Estimated by a model fitted to DFT

Crystal, System, Method, Defect-pair binding energy for K_C(-1) + v_C(+1) → K_C–v_C(0) [eV]
4H-SiC, complex of a K atom occupying a C site and a C vacancy, estimated HSE06, 4.14